Estimates, from a fitted model

ML-estimated transverse sound velocity [km/sec]:
GeRhTe3 is 1.70
Mg₃Sn₂ is 2.42
Al3C3Y is 6.0
Sr₃Pd₂Cl₁₀ is 1.87
NaSmTe2 is 1.81
BiErS3 is 2.00
NaYTe₂ is 1.98
TmAl₂Sb₃ is 2.20
hexagonal Zr₆CoP₂ (P6̄2m) is 3.33
Ni4Sb10.7Sn1.3 is 2.30
K₀.₅₉Sr₀.₄₁Fe₂As₂ is 2.39
LiSiAlSe₄ is 2.16
Lu0.4Sc3.6Ge3 (I-43d) is 3.35
BaSb2Fe2 is 2.17
V2FeC is 4.13
MnSbH₉N₃ is 2.13
Sr₂Cd₂SnAs₄ is 2.23
CaFe2Sb1.17P0.83 (I4/mmm) is 2.37
Rb₃.₈K₀.₂BeAs₂ is 1.50
Hf5Mn is 2.07
Mn0.5Cd1.5Si0.44Sn0.55Bi0.01 is 2.07
ZnZrRu₂Sb₂ is 2.76
SrBiO4 is 2.54
Ga0.9B0.1 is 2.42